cubic bismuth rhodium selenide (BiRhSe) [P2₁3], Cl replacing Se; ML-DD-RSH-CAM (remark: further charges may be stable); (+/0) level relative to the valence band maximum: 0.59 eV
NbVSiC [P-6m2]; ML-DFT (r2SCAN); free-carrier plasma frequency: 3.95 eV
P63/mmc PtSn(10-10) on Pnma CaZrO3(001); ML-r2SCAN+rVV10 with HSE06 band edges (remark: this method failed a lab check); Schottky barrier Φ_n: 1.80 eV
PtIrN4 [P21/c], (011) surface; ML-r2SCAN+rVV10; vacuum work function: 5.08 eV
tetragonal potassium lithium telluride (KLiTe) [P4/nmm], (001) facet; ML-DFT (r2SCAN); VBM depth below vacuum: 3.17 eV
monoclinic C₂HO₂Br₃ [C2/c], Mo replacing H; ML-hybrid DFT (HSE06) (remark: further charges may be stable); (+/0) level relative to the valence band maximum: 2.18 eV
cubic barium metaniobate [Fm-3m]; ML-r2SCAN+rVV10; E_form: -3.13 eV/atom
monoclinic CuH₆C₄O₄(001) surface [P2₁/m]; an ML model of the study of adsorption in HSE06 (starting from r2SCAN+rVV10's structures); E_ads of CO (HSE06): 0.06 eV
trigonal calcium nickel oxide (CaNi₆O₇) [P-3m1]; ML-r2SCAN+U; G-modulus: 96 GPa
stack of two ZrTe₃ monolayers; ML-r2SCAN+rVV10 (remark: this method failed a lab check); separation energy per unit area: 0.376 J m⁻²
orthorhombic arsenic oxytrifluoride [Cmcm]; ML-r2SCAN+rVV10 (remark: without LO-TO splitting); highest Γ-point phonon frequency: 953 1/cm
rhombohedral F12 Hg1 Sb2 [R-3]; ML-r2SCAN+rVV10 (remark: without LO-TO splitting); highest Γ-point phonon frequency: 680 1/cm